Machine-learning estimates, not calculations

c-In$_2$O$_3$, Zn–Sc complex (Zn$_\text{In}$–Sc$_\text{In}$); surrogate HSE06 (remark: shallow levels aren't counted); (+/0) level relative to the valence band maximum: 0.72 eV